These notes report only estimates from a machine-learned model of what the named methods would give, not calculations or measurements. Some random noise has been added.

Note that the ML-DFT (r2SCAN) interface segregation energy (lowest-energy interface site minus semiconductor bulk site) for an extra Nb atom between lattice sites at the interface between PdGa and Si(111) (remark: an idealized interface) is -1.80 eV.
The interfacial segregation energy (energy at the preferred interface site, taking the semiconductor interior as zero) for the Zn interstitial at the interface between K (bcc) and Si(001) (remark: an idealized interface), according to ML-DFT (r2SCAN), is -1.6 eV.
The ML-DFT (r2SCAN) data give the interface segregation energy (referenced to the dopant inside the semiconductor, negative if the best interface site attracts it) for a substitutional As atom at the FeGe/Ge(110) interface (remark: an idealized interface) as -1.3 eV.
The ML-DFT (r2SCAN) segregation energy (dopant energy at the best interface site minus that inside the semiconductor) for N on the Si sublattice at the interface of Si(111) with an overlayer of PtGe (remark: an idealized interface) is -1.5 eV.
Entry for the Mg-on-Si substitution at the plane of contact between Lu<sub>3</sub>Si<sub>5</sub> and Si(111) (remark: an idealized interface): ML-DFT (r2SCAN) dopant segregation energy (best interface site relative to the semiconductor interior, negative if the interface is preferred) = -1.6 eV.
The ML-DFT (r2SCAN) prediction for the interface segregation energy of an extra Ru atom between lattice sites at the interface of SiGe(001) with an overlayer of W (remark: an idealized interface) is -2.4 eV.
We consider a single Bi atom replacing Ge where NbSi<sub>2</sub> (CrSi2 type) meets Ge(110) (remark: an idealized interface), for which the ML-DFT (r2SCAN) segregation energy (negative when the best interface site is more stable than a site inside the semiconductor) is -1.4 eV.
Result for Tm (hcp) on SiGe(001) with one Ru atom in an interstitial position at the interface (remark: an idealized interface), ML-DFT (r2SCAN) level, segregation energy (energy change on moving the dopant from inside the semiconductor to its most stable interface site): -2.0 eV.
With exchange and correlation described by ML-DFT (r2SCAN), the dopant segregation energy for an extra Pd atom between lattice sites at the interface that SiGe(110) forms with TaB (remark: an idealized interface) is -1.2 eV.
At the ML-DFT (r2SCAN) level, the segregation energy per atom (most stable interface position minus a position inside the semiconductor) for the N interstitial at the boundary between SiGe(001) and a film of La<sub>0.9</sub>Ga<sub>0.1</sub>O<sub>1.5</sub> (remark: an idealized interface; a learned potential made the glass) is -1.4 eV.
In the case of substitutional Ga on the Ge site at the ZrGe/Ge(111) interface (remark: an idealized interface), the best-site segregation energy from ML-DFT (r2SCAN) is -0.9 eV.
For an interstitial Co atom in the interfacial region of PdGe/Ge(111) (remark: an idealized interface), we find the ML-DFT (r2SCAN) interfacial dopant segregation energy to be about -2.3 eV.
Result for a single Sc interstitial at the plane of contact between V<sub>3</sub>Ge and Ge(110) (remark: an idealized interface), ML-DFT (r2SCAN) level, segregation energy per atom (most stable interface position minus a position inside the semiconductor): about -2.2 eV.
